Properties predicted by machine learning (not first-principles results).

Calculations on Ca3Sb2F [C2/c] with ML-r2SCAN shifted to the HSE06 gap yield an ideal solar conversion efficiency of a 0.5 micron thick PV cell without phonon-assisted absorption of 22.1 %. With ML-r2SCAN+rVV10 shifted to the HSE06 gap, we obtain for La5GaTe8 [P-3] an ideal solar conversion efficiency of a 0.5 micron thick PV cell without phonon-assisted absorption of 19.8 %. Calculations on monoclinic C32H22CuF2N6S4 [C2/m] with ML-r2SCAN+rVV10 shifted to the HSE06 gap yield an ideal solar conversion efficiency of a 0.5 micron thick PV cell without phonon-assisted absorption of 9.4 %. With ML-r2SCAN shifted to the HSE06 gap, we obtain for monoclinic Ba3Ge2As4 [P21/c] an ideal solar conversion efficiency of a 0.5 micron thick PV cell without phonon-assisted absorption of 24.7 %. With ML-r2SCAN+rVV10 shifted to the HSE06 gap, we obtain for orthorhombic Zn3SnO5 [Pmc21] an ideal solar conversion efficiency of a 0.5 micron thick PV cell without phonon-assisted absorption of 9.7 %. Calculations on Na2P2O6 [P21/m] with ML-r2SCAN shifted to the HSE06 gap yield an ideal solar conversion efficiency of a 0.5 micron thick PV cell without phonon-assisted absorption of 0.0 %. With ML-r2SCAN shifted to the HSE06 gap, we obtain for monoclinic Pb3Co3(SbO4)4 [C2/c] an ideal solar conversion efficiency of a 0.5 micron thick PV cell without phonon-assisted absorption of 3.0 %. With ML-r2SCAN shifted to the HSE06 gap, we obtain for tetragonal Na2LuYO4 [I-4m2] an ideal solar conversion efficiency of a 0.5 micron thick PV cell without phonon-assisted absorption of 0.1 %.